Surrogate-model predictions

Pt2Te3(0001) (R-3m) on a Mo3Ge(100) (Pm-3n) substrate / ML-r2SCAN+rVV10 / work of separation: 2.19 J m⁻²
PtGe(001) (Pnma) on a VB2(10-12) (P6/mmm) substrate / ML-r2SCAN+rVV10 / work of separation: 3.32 J m⁻²
Fm-3m ScAs(100) on P4/nmm CaHCl(001) / ML-r2SCAN+rVV10 (remark: this method failed a lab check: work of separation) / work of separation: 0.73 J m⁻²
YNiBi(110) (F-43m) on a KBr(100) (Fm-3m) substrate / ML-r2SCAN+rVV10 / work of separation: 0.42 J m⁻²
Rh(111) deposited on MoO2(010) / ML-r2SCAN+rVV10 (remark: this method has passed no lab check, and failed one on pairs that react) / work of separation: 1.96 J m⁻²
P6/mmm YCo5(11-21) on Pnma BaCu2Se2(001) / ML-r2SCAN+rVV10 (remark: this method failed a lab check: work of separation) / work of separation: 2.93 J m⁻²
I4/m Zr5Te4(110) on R-3m Ba3V2O8(01-12) / ML-r2SCAN+rVV10 (remark: this method failed a lab check: work of separation) / work of separation: 0.96 J m⁻²
Pb2O3(100) (P2_1/c) on a CaH2(011) (Pnma) substrate / ML-r2SCAN+rVV10 / work of separation: 1.23 J m⁻²
ThTe(111) (Pm-3m) on a C(0001) (P6_3/mmc) substrate / ML-r2SCAN+rVV10 / work of separation: 1.09 J m⁻²
Fm-3m SrSe(100) on Cmcm CaPtO3(011) / ML-r2SCAN+rVV10 / work of separation: 1.15 J m⁻²
Cu(110) (Fm-3m) on a ZrSe3(001) (P2_1/m) substrate / ML-r2SCAN+rVV10 (remark: this method failed a lab check: work of separation) / work of separation: 1.33 J m⁻²
Al(100) (Fm-3m) on a FeRh(100) (Pm-3m) substrate / ML-r2SCAN+rVV10 / work of separation: 3.73 J m⁻²
Fm-3m TaC(100) on P6/mmm TiB2(0001) / ML-r2SCAN+rVV10 / work of separation: 4.69 J m⁻²
GeAsSe(001) (Pnna) on a Cs2PbCl6(100) (Fm-3m) substrate / ML-r2SCAN+rVV10 / work of separation: 0.13 J m⁻²
P63mc GaN(11-20) on I41/a SrZnF4(001) / ML-r2SCAN+rVV10 / work of separation: 1.83 J m⁻²
P63/mmc Co(10-10) on Fm-3m NbC(100) / ML-r2SCAN+rVV10 / work of separation: 2.86 J m⁻²